## trigonal KAgUCl6 (P-31c, no. 163)
ML-r2SCAN+U shifted to the HSE06 gap results
ordinary index n_o at 589 nm (E ⊥ c): 1.8

## nickel(001) in contact with Al2SiO5(001) (andalusite structure)
ML-r2SCAN+rVV10 results
remark: this method failed a lab check
work of adhesion (lesser of the work of separation and twice the metal surface energy): 1.3 J/m²

## P42/mnm IrO2(100) on P4/nmm BaZrN2(001)
ML-r2SCAN+rVV10 with HSE06 band edges results
remark: this method failed a lab check
Schottky barrier height for holes: 0.4 eV

## cubic AgFe2O4 (Fd-3m, no. 227)
ML-r2SCAN meta-GGA results
theoretical density: 5.8 g/cm^3

## orthorhombic Sc4Cu3Au (Pmmm, no. 47)
ML-r2SCAN meta-GGA results
modulus of the electron spin polarization P(E_F): 3 %

## melt-quenched amorphous Zr-La-O-N (cation ratio Zr:La = 97:3, N/(N+O) = 0.48)
ML-r2SCAN with HSE06's shift results
remark: a learned potential made the glass; this method failed a lab check
index of refraction at 633 nm: 2.59

## triclinic KCuUS4 (P-1, no. 2), at 300 K
ML-r2SCAN+rVV10 results
anharmonic phonon linewidth as a percentage of phonon frequency (weighted by heat capacity): 3.7

## MgTa4Fe5 (P4/mmm)
ML-r2SCAN meta-GGA results
θ_D: 358 K

## monoclinic Mg3Ir4Sn2 (C2/m, no. 12)
ML-r2SCAN meta-GGA results
reflectance at 633 nm: 54 %

## ZrH2Se (R3m)
ML-r2SCAN meta-GGA results
E(VB) − E(VB−1): 1.61 eV

## orthorhombic Ca2SiTe4 (Pnma, no. 62), point defect Sb_Te
ML-r2SCAN+rVV10 with HSE06 band edges results
remark: further charges may be stable
donor ionization energy (+1/0): 1.7 eV

## orthorhombic perovskite bismuth indate (Pna21, no. 33)
ML-r2SCAN shifted to the HSE06 gap results
estimated onset–gap separation (E_onset − E_gap): 0.12 eV

## monoclinic Ca3Ni2Ge4 (C2/m, no. 12)
ML-r2SCAN meta-GGA results
unscreened free-carrier plasma energy ħω_p: 3.5 eV

## rhombohedral Ag6Te13PtPb3W (R-3m, no. 166)
ML-r2SCAN+rVV10 results
speed of sound (transverse waves): 1.3 km/s

## monoclinic TlGa2VO6 (C2/c, no. 15)
ML-r2SCAN+U results
T_D derived from the average phonon frequency: 679 K

## chromium(100)/niobium carbide (100) interface, lattice match 2
ML-r2SCAN+rVV10 results
contact potential difference (CPD): 0.1 eV